ML estimates (not first-principles results).

Formula; Space group; Method; Interband part of Im ε(ω) at a photon energy of 1 eV
BiPtInGa intermetallic; C2/m; ML-DFT (r2SCAN); 45.2